formula & symmetry & case & functional & remark & result \\
\hline
Mo$_2$GaC(0001) on a CaAgP(10-10) substrate & - & - & ML-r2SCAN+rVV10 & this method failed a lab check & work of separation 3.31 J/m² \\
CaIn gate on amorphous ZrO$_2$, with 7 O/nm² at the interface & - & - & ML-r2SCAN & a learned potential made the glass & work of separation W$_{sep}$ without relaxation 3.33 J/m² \\
LuO$_2$ & #139 & - & ML-r2SCAN & without LO-TO splitting & highest Γ-point phonon frequency 833 cm^-1 \\
LiAl$_2$PN$_4$(102) & #82 & - & ML-r2SCAN & - & surface energy γ 2.42 J/m² \\
ZnCAsP & #24 & point defect Cr$_\text{C}$ & ML-DD-RSH-CAM & further charges may be stable & trap level E$_t$ − E$_v$ (+/0) 0.05 eV \\
ScAs$_2$Pd$_3$S$_2$(221) & #223 & - & ML-r2SCAN & - & surface energy γ 0.55 J/m² \\
Al0.8125Ga0.1875As0.875Sb0.125/In0.8125Al0.1875As0.5625Sb0.4375 on In0.27Ga0.73As(110) & - & - & ML-HSE06 + spin-orbit coupling & this method failed a lab check & valence band offset E$_v$(Al$_{0.8125}$Ga$_{0.1875}$As$_{0.875}$Sb$_{0.125}$) − E$_v$(In$_{0.8125}$Al$_{0.1875}$As$_{0.5625}$Sb$_{0.4375}$) -0.95 eV \\
Ra$_4$ZrGe$_2$SnO$_{12}$ & #166 & - & ML-G0W0 with spin-orbit coupling & - & estimated E$_{gap}$ 4.05 eV \\
Cu2Al2Se3S & C2 & V on Cu's site & ML-HSE06 & further charges may be stable & trap level E$_t$ − E$_v$ (0/−) 2.34 eV \\
TbGa5(BO3)6 & P1 & - & ML-r2SCAN & 4f levels left out & estimated E$_{gap}$ 5.22 eV \\
Nb3Te5Se & C2/m & Te migration by the vacancy mechanism, path: the easiest & ML-r2SCAN+rVV10 on a learned potential's paths & - & E$_{mig}$ 1.15 eV \\
PdPt$_7$Ge$_2$Bi$_2$ & #139 & - & ML-r2SCAN & - & plasma energy 4.60 eV \\